Estimates for ideal, clean interfaces

α-Ga (100)/hexagonal boron nitride (0001) interface by surrogate r2SCAN+rVV10 (remark: this method failed a lab check: work of separation) -> work of separation 0.3 J/m²